Values estimated by a neural network for possibly hypothetical materials.

With ML-r2SCAN+rVV10, we obtain for Cs₄La₃NpS₈ (space group #9) a modulus of rigidity of 21.7 GPa.
With ML-DFT (r2SCAN), we obtain for In₂Sn₂Sr (space group #166) a modulus of rigidity of 17.8 GPa.
With ML-DFT (r2SCAN), we obtain for Mg₇Pd₄Sc₃ (space group #12) a modulus of rigidity of 22.5 GPa.
Calculations on Ca₆Si₂Zn (space group #71) with ML-DFT (r2SCAN) yield a modulus of rigidity of 21.8 GPa.